Surrogate-model predictions

CaMnO$_{3}$(010) (Pnma) grown on RbAlF$_{4}$(001) (P4/mbm)
functional: ML-r2SCAN+rVV10
interface separation energy: 0.6 J m⁻²

Fe$_{3}$Si(110) (Fm-3m) grown on WN(10-10) (P-6m2)
functional: ML-r2SCAN+rVV10
interface separation energy: 2.9 J m⁻²

Cu(001) in contact with delafossite-type PdCoO$_{2}$(01−12)
functional: ML-r2SCAN+rVV10
remark: this method has passed no lab check, and failed one on pairs that react
work of interfacial separation per unit area: 2.3 J m⁻²

ScAl$_{3}$(100) (Pm-3m) grown on Ag(110) (Fm-3m)
functional: ML-r2SCAN+rVV10
interface separation energy: 2.1 J m⁻²

ScB$_{2}$(11-20) (P6/mmm) grown on SrSiO$_{3}$(11-1) (C2/c)
functional: ML-r2SCAN+rVV10
remark: this method failed a lab check: work of separation
interface separation energy: 1.1 J m⁻²

F-43m ZnSe(110) on P-3m1 SrMg2Bi2(0001)
functional: ML-r2SCAN+rVV10
interface separation energy: 0.6 J m⁻²

Mo$_{2}$C(101) (Pbcn) grown on MoB$_{2}$(10-11) (R-3m)
functional: ML-r2SCAN+rVV10
interface separation energy: 5.2 J m⁻²

Ti(10-10) (P6$_{3}$/mmc) grown on TaO$_{2}$(110) (P4$_{2}$/mnm)
functional: ML-r2SCAN+rVV10
interface separation energy: 4.3 J m⁻²

TmTl(110) (Pm-3m) grown on Sm$_{2}$O$_{2}$S(01-11) (P-3m1)
functional: ML-r2SCAN+rVV10
remark: this method failed a lab check: work of separation
interface separation energy: 1.6 J m⁻²

Fd-3m YNi2(100) on Fm-3m K2SnCl6(100)
functional: ML-r2SCAN+rVV10
remark: this method failed a lab check: work of separation
interface separation energy: 2.1 J m⁻²

P63/mmc Pt2Si3(0001) on Pnma PdSi(111)
functional: ML-r2SCAN+rVV10
interface separation energy: 2.5 J m⁻²

GaN(111)A (F-43m) grown on WS$_{2}$(0001) (P6$_{3}$/mmc)
functional: ML-r2SCAN+rVV10
interface separation energy: 0.6 J m⁻²